Rough figures, taken from calculations and perturbed at random

monoclinic HfO2 [P21/c], aluminum atom occupying a hafnium lattice site next to a sulfur atom occupying an oxygen lattice site (AlHf–SO) by approximate HSE06 (remark: the host may rearrange around Al_Hf–S_O(+5); Al_Hf–S_O(+5) may not be converged; the host may rearrange around S_O(+6); S_O(+6) may not be converged; a level of Al_Hf–S_O may be missing) → association energy ((Al_{Hf}–S_{O})⁵⁺ formed from Al_{Hf}⁻ + S_{O}⁶⁺, positive = bound) 3.92 eV